Surrogate-model predictions

According to surrogate r2SCAN+rVV10, the cubic InP(110)/tetragonal Nd<sub>2</sub>O<sub>2</sub>Te(103) interface has a work of separation of 0.67 J/m².
According to surrogate r2SCAN+rVV10, the hexagonal BaAgP(0001)/hexagonal BeO(0001)A interface has a work of separation of 0.83 J/m².